ML-r²SCAN+rVV10 with HSE06 band edges gives cubic KTaO3 (100) on a cubic TlCl (100) substrate, coincidence cell 2 an E_v(film) - E_v(substrate) of -1.28 eV.